# Properties predicted by machine learning

At the ML-r2SCAN+rVV10 and r2SCAN level, orthorhombic PbOF2 (space group #29) shows a mean longitudinal polar phonon of 39.8 meV.

At the ML-r2SCAN meta-GGA level, trigonal PbSb2O6 (space group #162) shows a mean longitudinal polar phonon of 45.0 meV.

At the ML-r2SCAN meta-GGA level, monoclinic Zr3Mo8SiO32 (space group #5) shows a mean longitudinal polar phonon of 66.1 meV.

According to ML-r2SCAN meta-GGA, triclinic LaYMgTe4 (space group #1) has a mean longitudinal polar phonon of 20.3 meV.

At the ML-r2SCAN meta-GGA level, tetragonal InBi(AsO4)2 (space group #119) shows a mean longitudinal polar phonon of 51.3 meV.

According to ML-r2SCAN meta-GGA, tetragonal BeAl2SiN4 (space group #121) has a mean longitudinal polar phonon of 116.9 meV.

According to ML-r2SCAN+rVV10 and r2SCAN, monoclinic CdCN3H6Cl3 (space group #15) has a mean longitudinal polar phonon of 29.7 meV.

At the ML-r2SCAN+rVV10 and r2SCAN level, Cs3In2Cl9 (space group P-3m1) shows a mean longitudinal polar phonon of 20.6 meV.

According to ML-r2SCAN meta-GGA, half-Heusler TaRuSb has a mean longitudinal polar phonon of 35.3 meV.

At the ML-r2SCAN+U level, orthorhombic Ca4MgO6 (space group #62) shows a mean longitudinal polar phonon of 59.8 meV.

According to ML-r2SCAN meta-GGA, hexagonal Li2Y2Ti3S10 (space group #185) has a mean longitudinal polar phonon of 38.3 meV.

At the ML-r2SCAN meta-GGA level, trigonal RaAlGeH (space group #156) shows a mean longitudinal polar phonon of 36.7 meV.

According to ML-r2SCAN+rVV10 and r2SCAN, orthorhombic InSbS4 (space group #74) has a mean longitudinal polar phonon of 33.0 meV.

According to ML-r2SCAN meta-GGA, monoclinic Sr4GdBiO8 (space group #14) has a mean longitudinal polar phonon of 51.0 meV.

At the ML-r2SCAN meta-GGA level, Li2BiPuO6 (space group R-3) shows a mean longitudinal polar phonon of 56.9 meV.

According to ML-r2SCAN+rVV10 and r2SCAN, SnGeSe4 (space group I-42d) has a mean longitudinal polar phonon of 20.4 meV.

At the ML-r2SCAN meta-GGA level, LiMgP (space group P31m) shows a mean longitudinal polar phonon of 46.9 meV.

At the ML-r2SCAN+rVV10 and r2SCAN level, trigonal Cd6Si5Sb4As2 (space group #164) shows a mean longitudinal polar phonon of 18.4 meV.

At the ML-r2SCAN meta-GGA level, tetragonal Ac2MgO4 (space group #139) shows a mean longitudinal polar phonon of 52.6 meV.

According to ML-r2SCAN meta-GGA, monoclinic Ag2CdGeSe2S2 (space group #5) has a mean longitudinal polar phonon of 23.4 meV.

At the ML-r2SCAN meta-GGA level, tetragonal BaGa2F8 (space group #97) shows a mean longitudinal polar phonon of 39.5 meV.

At the ML-r2SCAN meta-GGA level, monoclinic SrSO3 (space group #11) shows a mean longitudinal polar phonon of 41.9 meV.

According to ML-r2SCAN meta-GGA, triclinic Na4OBr2 (space group #1) has a mean longitudinal polar phonon of 27.1 meV.

According to ML-r2SCAN meta-GGA, tetragonal K7Pa3Ti3Be3O20 (space group #113) has a mean longitudinal polar phonon of 62.2 meV.

At the ML-r2SCAN+rVV10 and r2SCAN level, K2RbAlAsPO8 (space group P-1) shows a mean longitudinal polar phonon of 39.2 meV.

According to ML-r2SCAN+rVV10 and r2SCAN, monoclinic Sc3GeH3S4 (space group #14) has a mean longitudinal polar phonon of 44.2 meV.

According to ML-r2SCAN meta-GGA, orthorhombic SrAgPO4 (space group #63) has a mean longitudinal polar phonon of 42.3 meV.

At the ML-r2SCAN+rVV10 and r2SCAN level, trigonal WMo2Se6 (space group #156) shows a mean longitudinal polar phonon of 35.8 meV.

According to ML-r2SCAN+rVV10 and r2SCAN, rhombohedral YInSe3 (space group #160) has a mean longitudinal polar phonon of 24.4 meV.

According to ML-r2SCAN meta-GGA, Fr4TiSiAg4S8 (space group I-42m) has a mean longitudinal polar phonon of 20.6 meV.

At the ML-r2SCAN+rVV10 and r2SCAN level, tetragonal BaSr4S5 (space group #139) shows a mean longitudinal polar phonon of 34.2 meV.

At the ML-r2SCAN meta-GGA level, triclinic BaSc2(SO3)4 (space group #2) shows a mean longitudinal polar phonon of 49.4 meV.